formula & space group & method & bandwidth of hyperbolic dispersion [eV] \\
\hline
Rh5Sc2Te & P2_12_12 & ML-r2SCAN & 0.000 \\
Al5CuNi2 & R-3m & ML-r2SCAN & 0.000 \\
Cu2PrGe2 & Pm & ML-r2SCAN & 0.000 \\
BaAuCu3 & Immm & ML-r2SCAN & 0.000 \\
Sn4Al5Nb3Sc6 & Pmn2_1 & ML-r2SCAN & 0.000 \\
SmOsSi3 & I4mm & ML-r2SCAN & 0.000 \\
Ga2Ir2CoMnNb2 & P-4m2 & ML-r2SCAN & 0.000 \\
Au3CoLa3 & Imm2 & ML-r2SCAN & 0.000 \\